Machine-learning estimates, not calculations

monoclinic HfO2, interstitial Co atom adjacent to Br on the O sublattice
functional: ML-predicted HSE06
energy released by the reaction Br_O(+3) + Co_i(+3) → Br_O–Co_i(+6): -1.6 eV

wurtzite GaN in P63mc, Ta atom occupying a Ga site beside a B_Ga substitution
functional: ML-HSE06
remark: shallow levels aren't counted
transition level above valence band (+1/0): 2.91 eV

alpha-Al2O3 in R-3c, complex of Fe substituting for Al and Si replacing an O atom
functional: ML-predicted HSE06
binding energy (positive if they attract) (Fe_Al(0) + Si_O(0) → Fe_Al–Si_O(0)): 1.59 eV

bulk hexagonal BN, C occupying one B site next to substitutional Mn on the B site
functional: surrogate HSE06
remark: shallow levels aren't counted
distance of the 0/-1 level below the conduction band: 0.93 eV

TaC in Fm-3m, C-site F with an adjacent C vacancy, rock-salt
functional: surrogate r2SCAN
migration barrier: 2.83 eV

beta-Ga2O3 in C2/m, La on Ga's site next to Si on Ga's site
functional: ML-estimated HSE06
binding energy evaluated at the host's own trapped hole's level: -0.05 eV

Sc2O3, +3 state of interstitial Fe atoms, bixbyite
functional: ML-estimated HSE06
migration enthalpy: 1.56 eV

silicon, one Na atom in an interstitial position paired with Bi substituting for Si at nearest-neighbour distance
functional: ML-estimated HSE06
binding energy of the neutral pair: 0.18 eV

4H-SiC, nearest-neighbour configuration of Ga substituting for Si and the Se_C substitutional defect
functional: ML-estimated HSE06
binding energy with pair and constituents neutral: 3.27 eV

2H-AlN, substitutional C on the N site paired with one Te atom in place of a host N atom at nearest-neighbour distance
functional: ML-predicted HSE06
remark: shallow levels aren't counted
thermodynamic +3/+2 level above the valence band: 0.5 eV

zinc-blende ZnTe, vacant Zn site paired with one Cd atom in place of a host Zn atom at nearest-neighbour distance
functional: surrogate HSE06
remark: shallow levels aren't counted
(-1/-2) level measured from the valence band maximum: 0.54 eV

cubic InP in F-43m, W_In substitutional defect in the first coordination shell of a single W atom replacing In
functional: ML-estimated HSE06
binding energy (positive if they attract) (between neutral defects): 0.6 eV

wurtzite BeO in P63mc, Sb_Be-Cu_i pair
functional: ML-HSE06
remark: shallow levels aren't counted
transition level above valence band (0/-1): 7.58 eV

zinc-blende GaAs, 1NN complex of one P atom in place of a host Ga atom with the H interstitial
functional: ML-estimated HSE06
binding energy for all-neutral constituents: 1.66 eV

bixbyite In2O3, nearest-neighbor pair of interstitial Li and a Zn atom occupying an In site
functional: ML-estimated HSE06
energy lowering upon pairing, Zn_In(0) + Li_i(+1) → Zn_In–Li_i(+1): 0.39 eV

HfZrO4 in Pc, interstitially diffusing Cu in charge state +2, ordered ferroelectric
functional: estimated HSE06
hopping barrier for long-range diffusion: 1.75 eV

rock-salt MgO, complex of F substituting for O and In replacing a Mg atom
functional: ML-predicted HSE06
remark: shallow levels aren't counted
transition level for +1/0 relative to the VBM: 5.73 eV

germanium, N on Ge's site next to interstitial Fe
functional: estimated HSE06
fixed-charge binding energy (q = 0): 1.4 eV

β-Si3N4 in P63/m, Ca_Si substitutional defect in the first coordination shell of the Al-on-Si substitution
functional: estimated HSE06
defect-pair binding energy for Al_Si(-1) + Ca_Si(-1) → Al_Si–Ca_Si(-2): -0.29 eV

monoclinic ZrO2, S on the O sublattice immediately neighbouring Mg at a site normally held by Zr
functional: ML-HSE06
binding energy (positive if they attract) (Mg_Zr(0) + S_O(+4) → Mg_Zr–S_O(+4)): 3.78 eV

HfSiO4 in I41/amd, nearest-neighbor pair of substitutional Zr on the Hf sublattice and a Sr atom occupying a Si site
functional: surrogate HSE06
energy lowering upon pairing, Sr_Si(-1) + Zr_Hf(0) → Sr_Si–Zr_Hf(-1): 0.27 eV

wurtzite ZnO, substitutional Ge on the Zn sublattice paired with a K atom occupying a Zn site
functional: ML-predicted HSE06
binding energy (positive if they attract) (Ge_Zn(+2) + K_Zn(-1) → Ge_Zn–K_Zn(+1)): 1.14 eV

rutile GeO2 in P42/mnm, Na_i defect in the first coordination shell of an extra H atom between lattice sites
functional: ML-predicted HSE06
remark: shallow levels aren't counted
+2/0 ionization level above the VBM: 3.61 eV

bulk 2H-WS2, complex of a Re_W substitution and an Y atom occupying a W site
functional: surrogate HSE06
remark: shallow levels aren't counted
0/-1 ionization level above the VBM: 0.24 eV

cassiterite (SnO2), extra H atom between lattice sites directly beside the Ba-on-Sn substitution
functional: surrogate HSE06
remark: shallow levels aren't counted
thermodynamic +1/0 level above the valence band: 0.77 eV

La2O3, Br_int [+3], hexagonal
functional: ML-predicted r2SCAN
hopping barrier for long-range diffusion: 1.63 eV